Machine-learning estimates, not calculations

Compound & Space group & System & Functional & Result \\
\hline
4H-silicon carbide & P6$_{3}$mc & complex formed by lanthanum on the carbon site and phosphorus on the silicon site & ML-predicted HSE06 & E$_{b}$ for ($\mathrm{La_{C}}$-$\mathrm{P_{Si}}$)$^{••}$ from $\mathrm{La_{C}}^{•}$ + $\mathrm{P_{Si}}^{•}$ (positive = bound) 0.74 eV \\
magnesium oxide (MgO) & - & complex formed by silver on the magnesium site and niobium on the magnesium site & ML-HSE06 & E$_{b}$ for ($\mathrm{Ag_{Mg}}$-$\mathrm{Nb_{Mg}}$)$^{••}$ from $\mathrm{Ag_{Mg}}$′ + $\mathrm{Nb_{Mg}}^{•••}$ (positive = bound) 1.42 eV \\